Surrogate-model predictions

Within ML-predicted DFT-r2SCAN, V_C-mediated Bi_C diffusion in SiC (silicon carbide) (P6_3mc) (4H, charge state +1) is found to have a migration barrier of 6.18 eV.
Within ML-DFT-HSE06, the beryllium-carbon pair (Be_Al–C_O) in corundum (alumina) is found to have a binding energy (positive if they attract) (Fermi level at the valence band's top) of 2.14 eV.
Within ML-predicted DFT-HSE06, the nitrogen-phosphorus pair (N_O–P_O) in beta-gallium oxide (C2/m) is found to have a binding energy (positive if they attract) (between neutral defects) of 1.87 eV.
The chlorine-tin pair (Cl_N–Sn_Al) in wurtzite aluminum nitride (P6_3mc) was studied in ML-DFT-HSE06, where its binding energy (positive if they attract) (between neutral defects) equals 2.24 eV.
Within estimated DFT-HSE06, the barium-sodium pair (Ba_Ti–Na_i) in anatase titanium dioxide (remark: shallow levels aren't counted) is found to have a transition level above valence band (+2/+1) of 0.86 eV.
The vacancy-cobalt pair (V_Zn–Co_i) in wurtzite zinc oxide was studied in estimated DFT-HSE06, where its binding energy (positive if they attract) (Fermi level at mid-gap) equals 3.8 eV.
Interstitial gold (Au_i) diffusion in C (carbon) (Fd-3m) (diamond-cubic, charge state 0) was studied in ML-estimated DFT-r2SCAN, where its migration barrier equals 4.65 eV.
Sc on Zr's site next to Se on O's site in HfZrO4 (Pc) (an ordered alloy) was studied in ML-estimated DFT-HSE06, where its binding energy (positive if they attract) (Sc_Zr(-1) + Se_O(+6) → Sc_Zr–Se_O(+5)) equals 1.77 eV.
Within ML-DFT-HSE06, the carbon-yttrium pair (C_La–Y_La) in hexagonal lanthanum oxide is found to have a binding energy (positive if they attract) (C_La(+1) + Y_La(0) → C_La–Y_La(+1)) of 0.38 eV.
The nickel-oxygen pair (Ni_i–O_i) in bixbyite indium oxide (Ia-3) was studied in ML-DFT-HSE06, where its binding energy (positive if they attract) (Fermi level at the host's own trapped hole's level) equals -1.13 eV.
Within ML-DFT-HSE06, the vacancy-cobalt pair (V_Hf–Co_i) in monoclinic hafnium oxide (remark: shallow levels aren't counted) is found to have a transition level above valence band (-3/-4) of 5.2 eV.
Within ML-DFT-HSE06, the fluorine-scandium pair (F_O–Sc_Si) in sinoite (disilicon dinitride oxide) is found to have a binding energy (positive if they attract) (Fermi level at mid-gap) of 1.84 eV.
Within estimated DFT-r2SCAN, As migration by the interstitial mechanism in MgO (Fm-3m) (rock-salt, charge 0) is found to have a migration barrier of 0.49 eV.
Within estimated DFT-HSE06, the nitrogen-sodium pair (N_P–Na_i) in ZB indium phosphide is found to have a binding energy (positive if they attract) (N_P(0) + Na_i(+1) → N_P–Na_i(+1)) of -0.01 eV.
Within ML-DFT-HSE06, Ga on Ca's site next to Ga on Ca's site in CaF2 (Fm-3m) (remark: shallow levels aren't counted) is found to have a transition level above valence band (+2/0) of 6.52 eV.
Within ML-DFT-HSE06, P on Se's site next to interstitial Na in 2H-WSe2 (P63/mmc) is found to have a binding energy (positive if they attract) (between neutral defects) of 1.83 eV.
The barium-potassium pair (Ba_Si–K_i) in alpha-quartz silica was studied in ML-predicted DFT-HSE06, where its binding energy (positive if they attract) (between neutral defects) equals 7.05 eV.
Within surrogate DFT-HSE06, the aluminum-titanium pair (Al_W–Ti_W) in 2H-tungsten disulfide (P6_3/mmc) (remark: shallow levels aren't counted) is found to have a transition level above valence band (-2/-3) of 0.89 eV.
Within ML-estimated DFT-r2SCAN, Te migration by the vacancy mechanism in Sc2O3 (Ia-3) (bixbyite, on O's site, paired with a vacancy of O, charge 0) is found to have a migration barrier of 3.08 eV.
The silicon-manganese pair (Si_As–Mn_i) in zinc-blende gallium arsenide (F-43m) was studied in ML-DFT-HSE06, where its binding energy (positive if they attract) (between neutral defects) equals 1.47 eV.
Within ML-predicted DFT-HSE06, Al on Sn's site next to Cu on Sn's site in rutile SnO2 (P42/mnm) is found to have a binding energy (positive if they attract) (Al_Sn(-1) + Cu_Sn(-2) → Al_Sn–Cu_Sn(-3)) of -0.34 eV.
The antimony-copper pair (Sb_Si–Cu_i) in diamond cubic silicon (Fd-3m) was studied in ML-estimated DFT-HSE06, where its binding energy (positive if they attract) (Sb_Si(+1) + Cu_i(0) + e⁻ → Sb_Si–Cu_i(0)) equals 0.25 eV.
Within ML-estimated DFT-HSE06, the sodium-vacancy pair (Na_Mo–V_S) in 2H-molybdenum disulfide is found to have a binding energy (positive if they attract) (Fermi level at the valence band's top) of 1.68 eV.
Within estimated DFT-HSE06, the phosphorus-scandium pair (P_In–Sc_Zn) in InGaZnO4 (IGZO) (P2/m) (atomically ordered alloy) is found to have a binding energy (positive if they attract) (between neutral defects) of 0.3 eV.
The arsenic-carbon pair (As_O–C_i) in rutile germanium dioxide (P4_2/mnm) was studied in ML-predicted DFT-HSE06 (remark: shallow levels aren't counted), where its transition level above valence band (+7/+5) equals 0.16 eV.
The manganese-oxygen pair (Mn_i–O_i) in hexagonal boron nitride was studied in ML-estimated DFT-HSE06, where its binding energy (positive if they attract) (between neutral defects) equals 3.7 eV.